This document contains no calculations or measurements, only machine-learned estimates of what each named method would give. Some random noise has been added.

If ML-HSE06 is used for Si with Ni at a site normally held by Si sitting right next to substitutional N (remark: all defects neutral), the resulting binding energy is 2.07 eV.
The pairwise binding energy obtained with ML-HSE06 for interstitial Sc and In at a site normally held by Si side by side in Si (remark: all defects neutral) is 1.8 eV.
The predicted binding energy (cost of moving the two defects far apart, all species neutral) for Si substituting for O in the first coordination shell of the Zn_i defect in bixbyite In2O3, using ML-HSE06, is 1.5 eV.
The relaxed separation work (lower of the values for leaving the impurity on the film or on the substrate) for CoSi(110) (FeSi structure) coated with TiN(001), with 13.8 atoms of N per square nanometre at the boundary (remark: not checked against measurements), according to ML-r2SCAN, is 0.2 J/m2.
Here the work of separation after relaxation for Mo(110) on tetragonal zirconia-type ZrO2(001) with S at 7.7 atoms per nm² between them (remark: not checked against measurements) is given by ML-r2SCAN as about 0.2 J/m².
The ML-r2SCAN functional places the interfacial segregation energy (energy at the preferred interface site, taking the semiconductor interior as zero) for the amorphous Hf0.9Si0.1O1.45N0.36/SiGe(001) heterointerface hosting Al on a host lattice site (remark: an idealized interface; a learned potential made the glass) at -0.33 eV.
Applied to θ-Al2O3 containing an extra N atom between lattice sites and one P atom in place of a host O atom as nearest neighbours, ML-HSE06 gives the neutral-state binding energy as 2.6 eV.
With exchange and correlation described by ML-r2SCAN, the bulk-to-interface transfer energy (dopant energy at the best interface site minus that in the semiconductor) for the amorphous Al0.6Ti0.4O1.7/Si(001) heterointerface hosting an interstitial Sc atom (remark: an idealized interface; a learned potential made the glass) is -3.5 eV.
Checked the ML-r2SCAN interfacial segregation energy (energy at the preferred interface site, taking the semiconductor interior as zero) for an interstitial Li atom at the junction of VGe2 and Si(111) (remark: an idealized interface) and got about -0.7 eV.
